Surrogate-model predictions

ML-r2SCAN+rVV10 gives Sr2NI(11-20) on top of Au2O3(100) a work of interfacial separation of 2.3 J/m².
ML-r2SCAN+rVV10 predicts that Al(111) on top of BaSnO3(100) (remark: this method failed a lab check: work of separation) has a work of interfacial separation of 2.03 J/m².
ML-r2SCAN+rVV10 predicts that P-6m2 ZrTe(10-11) on I-42d CdSnAs2(110) (remark: this method failed a lab check: work of separation) has a work of interfacial separation of 1.68 J/m².
ML-r2SCAN+rVV10 gives In(101) on top of RbLuO2(10-14) (remark: this method failed a lab check: work of separation) a work of interfacial separation of 0.61 J/m².
ML-r2SCAN+rVV10 gives BaB2Se6(001) on top of cubic PbTiO3(110) a work of interfacial separation of 0.5 J/m².
ML-r2SCAN+rVV10 gives Cmcm ScGe2(010) on P6/mmm SrPd5(10-10) a work of interfacial separation of 3.54 J/m².
ML-r2SCAN+rVV10 gives NiSi(001) on top of BaHBr(001) (remark: this method failed a lab check: work of separation) a work of interfacial separation of 0.38 J/m².
ML-r2SCAN+rVV10 predicts that Ba2In2O5(100) on top of AlO2H(100) has a work of interfacial separation of 1.34 J/m².
ML-r2SCAN+rVV10 gives Pnma LaScO3(111) on R-3m RbLuSe2(10-14) a work of interfacial separation of 0.81 J/m².
ML-r2SCAN+rVV10 predicts that MgTe(10-10) on top of YI3(0001) has a work of interfacial separation of 0.18 J/m².
ML-r2SCAN+rVV10 gives As(0001) on top of cubic GeTe(111) (remark: this method failed a lab check: work of separation) a work of interfacial separation of 0.35 J/m².
ML-r2SCAN+rVV10 gives Sr2Si(001) on top of BeO(10-10) a work of interfacial separation of 0.91 J/m².
ML-r2SCAN+rVV10 gives Fm-3m PbSe(110) on Pm-3m Rb3AuO(110) a work of interfacial separation of 0.8 J/m².
ML-r2SCAN+rVV10 gives CuBSe2(101) on top of AuI(001) a work of interfacial separation of 0.28 J/m².
ML-r2SCAN+rVV10 predicts that rhombohedral LaAlO3(10-14) on top of LaTaO4(001) has a work of interfacial separation of 1.79 J/m².
ML-r2SCAN+rVV10 gives I4/mmm MoSi2(110) on P63/mmc Lu(0001) a work of interfacial separation of 3.46 J/m².